Machine-learning estimates, not calculations

ML-estimated r²SCAN+rVV10 run on Ag3Sn (100) on a SrCaGe (100) substrate (remark: this method failed a lab check: work of separation) finished: work of separation W_sep = 1.11 J/m2
ML-estimated r²SCAN+rVV10 run on P4/nmm InBi(001) on Fm-3m Pt(100) finished: work of separation W_sep = 3.04 J/m2
ML-estimated r²SCAN+rVV10 run on ZrRu (100) on a NdOBr (001) substrate (remark: this method failed a lab check: work of separation) finished: work of separation W_sep = 0.78 J/m2
ML-estimated r²SCAN+rVV10 run on Cmcm ScGe2(001) on I-42d CuBSe2(101) (remark: this method failed a lab check: work of separation) finished: work of separation W_sep = 1.41 J/m2
ML-estimated r²SCAN+rVV10 run on PdCoO2 (01-12) on a Ru (0001) substrate finished: work of separation W_sep = 3.05 J/m2
ML-estimated r²SCAN+rVV10 run on Cr (100) on a Hf (10-11) substrate finished: work of separation W_sep = 3.41 J/m2
ML-estimated r²SCAN+rVV10 run on NbRu (110) on a Ta2N (11-2-1) substrate finished: work of separation W_sep = 4.58 J/m2
ML-estimated r²SCAN+rVV10 run on Pd3S (110) on a Ta (100) substrate finished: work of separation W_sep = 4.96 J/m2
ML-estimated r²SCAN+rVV10 run on Mn2Au (001) on a HfW2 (110) substrate finished: work of separation W_sep = 4.61 J/m2
ML-estimated r²SCAN+rVV10 run on NbB (111) on a ZnF2 (101) substrate (remark: this method failed a lab check: work of separation) finished: work of separation W_sep = 1.76 J/m2
ML-estimated r²SCAN+rVV10 run on interface between Zr (0001) and RuO2 (110) (remark: this method has passed no lab check, and failed one on pairs that react) finished: work of separation W_sep = 6.33 J/m2
ML-estimated r²SCAN+rVV10 run on P63/mmc Nb2GaC(0001) on I4/mmm In(101) finished: work of separation W_sep = 3.22 J/m2
ML-estimated r²SCAN+rVV10 run on P63mc GaN(10-10) on P212121 ZnO2H2(001) finished: work of separation W_sep = 1.91 J/m2
ML-estimated r²SCAN+rVV10 run on BiOBr (001) on a SrSb2O6 (10-12) substrate finished: work of separation W_sep = 0.31 J/m2
ML-estimated r²SCAN+rVV10 run on Pm-3m Na3OCl(100) on P63/mmc SrCuAs(0001) finished: work of separation W_sep = 1.09 J/m2
ML-estimated r²SCAN+rVV10 run on Cu2SnTe3 (101) on a Ti4O5 (101) substrate finished: work of separation W_sep = 2.14 J/m2
ML-estimated r²SCAN+rVV10 run on LuRh2 (110) on a Cs (110) substrate finished: work of separation W_sep = 1.09 J/m2
ML-estimated r²SCAN+rVV10 run on Pnma Ir2Si(010) on I41/amd TiO2(101) (remark: this method failed a lab check: work of separation) finished: work of separation W_sep = 0.98 J/m2
ML-estimated r²SCAN+rVV10 run on P63/mmc Os(10-11) on I-4 Cu2ZnSnS4(100) (remark: this method failed a lab check: work of separation) finished: work of separation W_sep = 2.55 J/m2
ML-estimated r²SCAN+rVV10 run on Cu (100) on a Cr2O3 (0001) substrate (remark: this method failed a lab check: work of separation) finished: work of separation W_sep = 1.78 J/m2
ML-estimated r²SCAN+rVV10 run on interface between Pt3Sn (111) and LaGaO3 (120) (remark: this method failed a lab check: a work of adhesion's change between two substrates) finished: work of separation W_sep = 1.31 J/m2
ML-estimated r²SCAN+rVV10 run on NdRhO3 (001) on a KHoS2 (10-14) substrate finished: work of separation W_sep = 1.08 J/m2
ML-estimated r²SCAN+rVV10 run on P6/mmm MgB2(10-10) on P42/mnm TaO2(101) finished: work of separation W_sep = 3.12 J/m2
ML-estimated r²SCAN+rVV10 run on YPtSb (100) on a BaHBr (001) substrate finished: work of separation W_sep = 0.8 J/m2